# Approximate values from a learned model for materials that may not exist (not calculations)

(001) ThCuYTe$_4$ surface (space group P2/m) by ML-r2SCAN → IP 5.45 eV
Rb2Tl5Ag3Mg2Hg2S14 (space group C222), (100) surface by ML-r2SCAN → IP 5.50 eV
(01$\bar{1}$2) Al$_2$BiF$_9$ surface (space group P$\bar{3}$c1) by ML-r2SCAN → IP 9.23 eV
(010) NH$_4$BePO$_4$ surface (space group Pna2$_1$) by ML-r2SCAN → IP 6.37 eV
Mg2Zr3Sn2WN10 (space group Pmm2), (100) surface by ML-r2SCAN → IP 4.82 eV
(21$\bar{3}$4) FeCa$_3$O$_6$ surface (space group R$\bar{3}$) by ML-r2SCAN → IP 4.59 eV
CaFeGe(PO4)3 (space group R3c), (10-14) surface by ML-r2SCAN+U → IP 7.22 eV
LuInO3 (space group Cmc21), (310) surface by ML-r2SCAN+U → IP 5.83 eV